# Neural-network predictions for possibly hypothetical materials (not simulated directly)

ML-r2SCAN+rVV10 run on triclinic C11H12O5 in P1 finished: hole mass = 7.5 m_e
ML-HSE06 run on amorphous gallium silicon oxynitride (Si/(Ga+Si) = 0.47, N/(N+O) = 0.15) (remark: a learned potential made the glass) finished: estimated gap with tail states = 4.03 eV
ML-r2SCAN run on AlN(000-1)/MoNi4 interface finished: interface energy = 2.64 J/m²
ML-r2SCAN+rVV10 run on amorphous Si0.84K0.16O1.76 (remark: a learned potential made the glass) finished: density = 2.24 g/cm³
ML-r2SCAN, without spin-orbit coupling, over all directions run on orthorhombic CaO5Sn2 in Cmcm finished: mean electron mass = 0.32 m_e
ML-r2SCAN run on orthorhombic Ag5Fe10Mg14Sc3 in Cmmm finished: estimated band gap = 0.00 eV
ML-r2SCAN+rVV10 with HSE06 band edges run on tetragonal BaHfN2(001)/cubic GaAs(100) heterojunction, fit 2 finished: valence offset (film less substrate) = -0.77 eV
ML-r2SCAN+rVV10 run on rhombohedral BrPSrYb in R3m finished: plasma frequency = 0.80 eV